A fitted model's guesses.

Task: estimate the ML-HSE06 hybrid DFT result for orthorhombic Sr₃Co₂O₅Br₂ (Imm2).
Answer: ε_inf 4.71

Task: estimate the ML-r2SCAN meta-GGA result for monoclinic Fe₅Ni₅Cu₂ (C2/m).
Answer: room-temperature resistivity 4.20 μΩ-cm

Task: estimate the ML model of a learned potential result for a-AlSiLaON (19.4 at.% Al, 14 at.% Si, 7.8 at.% La, 38.2 at.% O and 20.5 at.% N).
Answer: dens. 3.77 g/cm^3

Q: What does ML-r2SCAN meta-GGA give for trigonal In₇₂PO₇₂N₂₃ (P3m1)?
A: The formation energy per atom is -1.27 eV/atom.

Q: What does ML-r²SCAN+rVV10 give for monolayer MoSe2 on Mo(111)?
A: The unrelaxed work of separation W_sep is 1.67 J/m².

Task: estimate the ML model of the study of adsorption in HSE06 (starting from r²SCAN's structures) result for a trigonal AgBi₅Te₂(011̄1) slab (P3̄m1).
Answer: energy of hydrogen adsorption with the Heyd–Scuseria–Ernzerhof (HSE06) functional 0.29 eV

Task: estimate the ML-r²SCAN+rVV10 result for osmium dissolved at low concentration in hexagonal Y (P6₃/mmc).
Answer: solution enthalpy referenced to the pure solute element 0.58 eV

Q: What does ML-r²SCAN+rVV10 give for tetragonal Ba₂MgNiBi (I4̄m2)?
A: The plasma energy is 2.33 eV.

Task: estimate the ML-r²SCAN+rVV10 result for NiAl(110)/Pt-terminated PtCoO₂(0001) (delafossite structure) (remark: this method failed a lab check).
Answer: work of interfacial separation per unit area 5.45 J/m²

Q: What does ML-r²SCAN+rVV10 give for amorphous Nb19Se81 (remark: a learned potential made the glass)?
A: The formation energy E_f is -0.33 eV/atom.

Q: What does an ML model of an optimally tuned hybrid with spin-orbit coupling give for monoclinic MgGa₂GeO₆ (P2₁/c)?
A: The predicted band gap E_g is 5.65 eV.

Task: estimate the ML-r²SCAN+rVV10 result for tetragonal Ra₃MgTe₄ (P4/mmm).
Answer: effective mass of electrons 0.40 m0